Rough figures, taken from calculations and perturbed at random

Task: estimate the approximate HSE06 result for the H–H complex (H_{i}–H_{i}) in diamond cubic Si in No. 227.
Answer: association energy for H_{i}[−1] + H_{i}[+1] -> (H_{i}-H_{i})[0] (positive = bound) 2.22 eV

Q: What does approximate HSE06 give for the Li–vacancy complex (LiGa–VN) in hexagonal GaN?
A: The association energy for Li_{Ga}[0] + V_{N}[+1] -> (Li_{Ga}-V_{N})[+1] (positive = bound) is 2.69 eV.